Rough figures, taken from calculations and perturbed at random.

The approximate HSE06 result for the peak energy of the highest guest-atom jump of migration of the Ti_Zn–Va_Zn pair in zinc monoxide (P6_3mc, wurtzite, net charge 0) is about 1.24 eV.
Approximate HSE06 + SOC predicts the hole barrier from Al0.6875Ga0.3125N into Al0.5625Ga0.4375N for Al0.6875Ga0.3125N/Al0.5625Ga0.4375N on GaN(0001) (remark: this method failed a lab check: barrier for holes) to be 0.06 eV.
The predicted interfacial segregation energy relative to bulk In0.5Al0.5As for an interstitial chlorine atom at the interface of In0.5Al0.5As grown on (001)-oriented InP (1.43×10¹⁴ cm⁻²) (remark: a nearly equal site gives another shift), using approximate HSE06, is 0.1 eV.
The p-type Schottky barrier obtained with approximate r2SCAN with HSE06 band edges for a film of MgAu on c-BN(110) (remark: this method failed its lab check) is 3.39 eV.
For the Zr_Al–Hf_Al center in corundum (aluminum(III) oxide) (remark: some electrons of Hf_Al–Zr_Al(-3) may be the host's own; some electrons of Hf_Al(-2) may be the host's own), the Eb for Hf_Al′′ + Zr_Al′ → (Hf_Al-Zr_Al)′′′ (> 0 is attractive) expected from approximate HSE06 is about 2.11 eV.
For Sb for Ge in plane 4 (site 3, with 2 Ge and 2 Si as neighbours) at a contact of amorphous Ti0.50(Si,Ge)0.50 on Si0.5Ge0.5, sample 22, the segregation energy E_seg from the bulk expected from approximate r2SCAN (VASP, relaxed) is about -0.36 eV.
In approximate r2SCAN with HSE06 band edges, the n-type Schottky barrier associated with Nb3Pb on AlGaN2(10-10) (remark: this method failed its lab check) is about 2.23 eV.
